Read every value below as a machine-learned estimate of what the stated method would give, not as a calculation or measurement. Some random noise has been added.

In estimated HSE06, the neutral binding energy (referenced to the two isolated neutral defects, positive if pairing is favoured) associated with a substitutional Cu atom next to Cd at a site normally held by Ge in germanium is 1.1 eV.
The entry for a single Cl atom replacing Si next to the W_i defect in Si records the estimated HSE06 defect binding energy (pair and separate parts all uncharged, positive means bound) as 1.9 eV.
The estimated HSE06 prediction for the pair dissociation energy (energy needed to split the neutral pair into isolated neutral defects) of Ca on a host lattice site immediately neighbouring Cl on a host lattice site in germanium is 2.9 eV.
Result for a monovacancy with three Mg substituted in its first shell in germanium (remark: all defects neutral), estimated HSE06 level, cumulative binding energy: about 3.6 eV.
Density functional theory with estimated HSE06 puts the binding energy of the added interstitial for a single C interstitial held at a vacancy decorated with three Sn on adjacent substitutional sites in Ge (remark: all defects neutral) at 4.4 eV.
With estimated HSE06, the pair binding strength (energy by which the neutral pair lies below its separate neutral constituents) for Sr on the Si sublattice in the first coordination shell of a single Mn interstitial in silicon is about 2.8 eV.
For reference, the estimated HSE06 pair binding strength (energy by which the neutral pair lies below its separate neutral constituents) for a pair of adjacent defects in germanium comprising a substitutional Cl atom and Li on the Ge sublattice is 2.6 eV.
Going by estimated HSE06, the pair stabilization energy (energy saved by combining two neutral defects into a neutral complex) for a single C interstitial next to substitutional Au on the Si site in SiGe, ordered as zinc blende (the real alloy is random) should be 0.7 eV.
Checked the estimated HSE06 neutral-pair binding energy (positive when the pair is more stable than its separate neutral parts) for a defect pair in Ge with the Zn-on-Ge substitution next to a single O atom replacing Ge and got 1.15 eV.
Q: What is the estimated HSE06 incremental binding energy (separate cluster and interstitial minus the combined complex, all neutral) for an interstitial H atom held at a single Sb3V defect in silicon? A: about 2.9 eV.
What does estimated HSE06 give for the binding energy of one Se atom in place of a host Si atom and substitutional Co on the Si site side by side in silicon (remark: all defects neutral)? 2.34 eV.
The estimated HSE06 data give the pairwise binding energy for the S_i defect immediately neighbouring one Ga atom in place of a host Ge atom in Ge (remark: all defects neutral) as 0.4 eV.
Estimated pairing energy (isolated neutral defects minus neutral pair, positive if bound) for a pair of adjacent defects in Ge comprising Se at a site normally held by Ge and the Al_Ge substitutional defect (estimated HSE06): 1.76 eV.
The table lists the estimated HSE06 total neutral-cluster binding energy for a vacancy whose nearest neighbours include one Sn and three C in germanium as 0.63 eV.
With exchange and correlation described by estimated HSE06, the stepwise interstitial binding energy for the Ta interstitial trapped by the vacancy-centred N3V cluster in germanium (remark: all defects neutral) is 4.6 eV.
Result for a single As atom replacing Ge and one Hf atom in an interstitial position on neighbouring sites in SiGe, ordered as zinc blende (the real alloy is random), estimated HSE06 level, neutral binding energy (referenced to the two isolated neutral defects, positive if pairing is favoured): 0.7 eV.
If estimated HSE06 is used for the defect in silicon made by adding interstitial Mn to the S3V complex, the resulting interstitial detachment energy (cost of moving the added interstitial far from the cluster, all species neutral) is about 1.20 eV.
Estimated binding energy (energy released when two neutral defects form a neutral pair) for the Sr_Si substitutional defect directly beside a single vanadium atom replacing Ge in SiGe, ordered as zinc blende (the real alloy is random) (estimated HSE06): 3.00 eV.
